B<sub>0.44</sub>Si<sub>0.4</sub>K<sub>0.16</sub>O<sub>1.54</sub> glass
functional: ML-r2SCAN+rVV10
remark: a learned potential made the glass
mass density (ρ): 2.09 g/cm^3

Ag<sub>12</sub>S<sub>80</sub>Sb<sub>8</sub> glass
functional: ML-r2SCAN+rVV10
remark: a learned potential made the glass
mass density (ρ): 3.27 g/cm^3

In<sub>17</sub>Te<sub>66</sub>W<sub>17</sub> glass
functional: ML-r2SCAN+rVV10
remark: a learned potential made the glass
mass density (ρ): 6.44 g/cm^3

Sn<sub>0.71</sub>Si<sub>0.17</sub>W<sub>0.12</sub>O<sub>2.12</sub> glass
functional: ML-r2SCAN+rVV10
remark: a learned potential made the glass
mass density (ρ): 5.81 g/cm^3

Sn<sub>0.69</sub>Zn<sub>0.24</sub>Al<sub>0.07</sub>O<sub>1.725</sub> glass
functional: ML-r2SCAN+rVV10
remark: a learned potential made the glass
mass density (ρ): 6.25 g/cm^3

B<sub>22</sub>Mg<sub>21</sub>W<sub>57</sub> glass
functional: ML-r²SCAN
remark: a learned potential made the glass
mass density (ρ): 12.50 g/cm^3

amorphous Bi43Ta41La16 oxide
functional: ML-r2SCAN+rVV10
remark: a learned potential made the glass
mass density (ρ): 8.03 g/cm^3

amorphous Ta52Hf36Al12 oxide
functional: ML-r2SCAN+rVV10
remark: a learned potential made the glass
mass density (ρ): 7.87 g/cm^3